Compound, Symmetry, Method, Static dielectric constant ε_0
Rb₂CdSnTeSeS₂, "Cm, monoclinic", ML-r2SCANh, 9
lanthanum orthoniobate, "I4₁/amd, tetragonal", ML-HSE06 hybrid DFT, 11
YMoO3, C2, ML-r2SCAN+U and HSE06, 13
Sr₂NbP₃, "C2/c, monoclinic", ML-r2SCAN meta-GGA, 20
TiIrSbO6, P42nm, ML-r2SCANh, 17
Zr₆AsCl₁₅, "Im-3m, cubic", ML-r2SCANh, 9
BaPtAs₂O₅, "Pnma, orthorhombic", ML-r2SCANh, 9
Cs2CuCl5, I4mm, ML-r2SCAN and r2SCAN+rVV10, 8
BaCa₆ThSeS₈, "Cmcm, orthorhombic", ML-r2SCAN meta-GGA, 13
CdBeTe2, I-42d, ML-r2SCAN and r2SCAN+rVV10, 10
La₂SnO₄, "P2₁/c, monoclinic", ML-r2SCAN and r2SCAN+rVV10, 23
ordered ZnSe₀.₈S₀.₂, "P3m1, trigonal", ML-r2SCAN and r2SCAN+rVV10, 9
Cs₂P₃, "Fmmm, orthorhombic", ML-r2SCAN meta-GGA, 7
TlTaO₄, "P2₁/c, monoclinic", ML-r2SCAN meta-GGA, 56
PbSb₂Te₄, "R-3m, rhombohedral", ML-r2SCAN and r2SCAN+rVV10, 166
K₂Hf₂S₅, "C2/m, monoclinic", ML-r2SCAN and r2SCAN+rVV10, 14
Ba₂Al(CO₃)F₅, "P2₁/c, monoclinic", ML-r2SCAN meta-GGA, 8
Ba₈Sr₂Mg₂Ga₂OsTa₂W₃O₃₀, "Immm, orthorhombic", ML-r2SCAN+U, 33
Ba₃Y₃N₅, "P-1, triclinic", ML-r2SCAN meta-GGA, 29
ThCu₂Ag₃F₁₄, "P2₁, monoclinic", ML-r2SCAN meta-GGA, 10
Si3CO8, P-1, ML-r2SCAN and r2SCAN+rVV10, 4.1
Zn₂Ti₃O₈, "Pmn2₁, orthorhombic", "ML-r2SCAN, with HSE06's ε∞", 45
K₂Cd₃InF₁₁, "P2/m, monoclinic", ML-r2SCAN meta-GGA, 7
In₈Bi₆SO₂₄, "Pm, monoclinic", ML-r2SCAN meta-GGA, 27